Estimated by a model fitted to DFT

[surrogate r2SCAN+rVV10] Fm-3m Yb(100) on C2/m Ga2O3(100) (remark: this method failed a lab check: work of separation): work of separation = 1.36 J/m²
[surrogate r2SCAN+rVV10] Pm-3m FeRh(111) on I4/mcm Cr5B3(112): work of separation = 4.81 J/m²
[surrogate r2SCAN+rVV10] MoP2(111) [Cmc2_1] covered by La(111) [Fm-3m]: work of separation = 2.91 J/m²
[surrogate r2SCAN+rVV10] Cmcm Pd3Te2(021) on I4/mmm TiGa3(001): work of separation = 2.56 J/m²
[surrogate r2SCAN+rVV10] Li2PdO2(011) [Immm] covered by V6Si5(010) [Ibam] (remark: this method failed a lab check: work of separation): work of separation = 1.41 J/m²
[surrogate r2SCAN+rVV10] I41md NbAs(001) on I4/mcm Cr5B3(001): work of separation = 5.34 J/m²
[surrogate r2SCAN+rVV10] TiAl(101) [P4/mmm] covered by YGa2(10-11) [P6/mmm]: work of separation = 2.59 J/m²
[surrogate r2SCAN+rVV10] InBi(001) [P4/nmm] covered by Rh(111) [Fm-3m]: work of separation = 2.33 J/m²